A fitted model's guesses for materials that may not exist (not simulated directly)

| formula | space group | system | theory | remark | result |
|---|---|---|---|---|---|
| orthorhombic Y9Ni2Rh6Au | No. 63 | - | ML-DFT-r2SCAN | - | plasma frequency ω_p 3.9 eV |
| cubic Cu3CrSe4 | No. 215 | - | ML-DFT-r2SCAN | without LO-TO splitting | highest optical phonon frequency at Γ 325 1/cm |
| amorphous Fe48B37Zr15 | - | - | ML-DFT-r2SCAN | a learned potential made the glass | energy of formation -0.1 eV atom⁻¹ |
| cubic AgCl (110) with a hexagonal Si3N4 (10-10) overlayer, fit 3 | - | - | ML-r²SCAN+rVV10 | this method failed a lab check | work of interfacial separation 1.4 J/m² |
| a-Zr8B24C68 (at.%, 2.995 g/cm3) | - | - | ML-r²SCAN+rVV10 | a learned potential made the glass | energy of formation 0.4 eV atom⁻¹ |
| amorphous Ti41Cu26Al18Si15 oxide | - | - | ML-r²SCAN+rVV10 | a learned potential made the glass | energy of formation -2.8 eV atom⁻¹ |
| tetragonal Cu4Si3 | No. 84 | - | ML-DFT-r2SCAN | - | plasma frequency ω_p 4.6 eV |
| orthorhombic Mg2SbN3 | No. 36 | silicon on the antimony site (Si(Sb)) | ML-r²SCAN with HSE06 band edges | further charges may be stable | (0/-) acceptor level above the valence band 1.2 eV |
| a-TiO2–Ta2O5–MgO–SiO2 (55.7 mol% TiO2, 13.6 mol% Ta2O5, 20.5 mol% MgO, 10.2 mol% SiO2) | - | - | ML-DFT-r2SCAN | a learned potential made the glass | predicted energy gap including band tails 3.1 eV |
| triclinic C13H9BrO | No. 2 | tellurium on the hydrogen site (Te(H)), in the growth that favours it most | ML-r²SCAN with HSE06 band edges | further charges may be stable | ΔH_f (E_F = E_VBM + E_g/2) 2.3 eV |
| bcc Nb (100)/cubic antiperovskite Ca3PN (100) interface | - | - | ML-r²SCAN+rVV10 with HSE06 band edges | this method failed a lab check | φ_Bn 0.7 eV |
| BaCa7Zr12O32 | Cm | - | ML-DFT-r2SCAN | - | heat of formation -3.6 eV atom⁻¹ |
| tetragonal La2O2Te (103)/cubic C (110) stack, fit 2 | - | - | ML-r²SCAN+rVV10 with HSE06 band edges | - | ΔE_v (film relative to the substrate) 0.7 eV |
| YSbS3 | P21/m | Te on Sb's site | ML-r²SCAN+rVV10 with HSE06 band edges | further charges may be stable | (0/-) acceptor level above the valence band 0.9 eV |
| cubic RbAlTiO4(3 3 1) surface | No. 216 | - | ML-DFT-r2SCAN | - | surface energy 1.1 J/m² |
| trigonal Al4In2Se9 | No. 164 | - | ML-G0W0 with spin-orbit coupling | - | predicted band-gap energy 1.7 eV |
| SrCa4P8 | C2/m | Se on P's site | ML-DFT-HSE06 | further charges may be stable | (0/-) acceptor level above the valence band 1.5 eV |
| trigonal Ba4Te6O19(11-20) surface | No. 156 | - | ML-DFT-r2SCAN | - | surface energy 0.7 J/m² |
| GaSb/Al0.4375Ga0.5625Sb on InP0.625Sb0.375(001) | - | - | ML-HSE06+SOC | this method failed a lab check | ΔE_v (first layer relative to the second layer) 0.2 eV |
| monoclinic MoO3(1 0 -1) surface | No. 14 | from the bulk band edges | ML-DFT-HSE06 | - | IP 9.1 eV |
| Sc4Ru3Pd | Im-3m | - | ML-DFT-r2SCAN | - | bulk modulus K 149 GPa |
| Ta2AlC on GaSb(001) | - | - | ML-DFT-r2SCAN | - | interface energy E_int 1.0 J/m² |
| AgHg2AlS4 | I-42m | N on S's site | ML-r²SCAN with HSE06 band edges | further charges may be stable | (0/-) acceptor level above the valence band 0.6 eV |
| cubic GaAs (100) with a wurtzite-derived Zn2PN3 (100) overlayer | - | - | ML-r²SCAN+rVV10 | this method failed a lab check | work of interfacial separation 1.3 J/m² |
| AlGaN (Al fraction 0.6875)/MgZnO (Mg fraction 0.1875) (substrate: GaN(10−10)) | - | - | ML-HSE06+SOC | this method failed a lab check | ΔE_c (second layer relative to the first layer) -0.8 eV |
| triclinic SrHfO3(0 0 1) surface | No. 2 | from the bulk band edges | ML-DFT-HSE06 | - | IP 6.1 eV |
| trigonal Li4Zn2P2S | No. 164 | - | ML-r²SCAN+rVV10 | - | effective mass (holes) 0.6 mₑ |
| GaAsP (P fraction 0.375)/InAlAs (In fraction 0.5) (substrate: GaAs(001)) | - | - | ML-HSE06+SOC | this method failed a lab check | ΔE_c (second layer relative to the first layer) -0.1 eV |
| hexagonal KPbIO6 | No. 182 | - | ML-DFT-r2SCAN | - | ion-clamped dielectric constant 3.3 |
| Fm-3m Pb(100) on R-3m Ge4As2Te7(0001) | - | - | ML-r²SCAN+rVV10 with HSE06 band edges | this method failed a lab check | φ_Bn 0.0 eV |
| orthorhombic Ca5LuGe3(0 3 1) surface | No. 44 | - | ML-DFT-PBEsol | - | surface energy 0.7 J/m² |
| triclinic K2LiAlAs2 | No. 2 | - | ML-r²SCAN+rVV10 | - | shear modulus μ 18 GPa |